* Lu<sub>2</sub>HgS<sub>4</sub>(110) [Fd-3m, cubic]: ML-r²SCAN E<sub>surf</sub> 0.73 J/m^2
* NaBiP<sub>4</sub>O<sub>12</sub>(10-1) [P2<sub>1</sub>/c, monoclinic]: ML-r²SCAN E<sub>surf</sub> 0.50 J/m^2
* Ho2Hf2O7 [Fd-3m], (211) surface: ML-r²SCAN E<sub>surf</sub> 1.67 J/m^2
* Y<sub>5</sub>Te<sub>5</sub>S<sub>2</sub>(001) [C2/m, monoclinic]: ML-r²SCAN E<sub>surf</sub> 0.47 J/m^2
* CsCaSiO3(OH) [P21], (10-1) surface: ML-r²SCAN E<sub>surf</sub> 0.41 J/m^2
* Rb2Ga2O(InO3)2 [P21/c], (011) surface: ML-r²SCAN E<sub>surf</sub> 0.79 J/m^2
* Nb<sub>3</sub>P(100) [Pm-3n, cubic]: ML-r²SCAN E<sub>surf</sub> 2.27 J/m^2
* Ra<sub>6</sub>Pb<sub>10</sub>Hf<sub>5</sub>O<sub>16</sub>Se<sub>4</sub>S<sub>6</sub>(001) [I4/mmm, tetragonal]: ML-r²SCAN E<sub>surf</sub> 0.24 J/m^2